ML estimates for possibly hypothetical materials:

[ML-r2SCAN] double perovskite strontium magnesium molybdenum oxide(102) surface (space group P21/c, monoclinic): ionization potential = 5.72 eV
[ML-r²SCAN+U] Fr4Rb2HfMg2F14(021) surface (space group Cm, monoclinic): ionization potential = 6.64 eV
[ML-r2SCAN] TiTlP2Au3S8(110) surface (space group C2/c, monoclinic): ionization potential = 5.78 eV
[ML-r²SCAN+rVV10] C6H18N2O6P2(31-1) surface (space group P21/c, monoclinic): ionization potential = 6.28 eV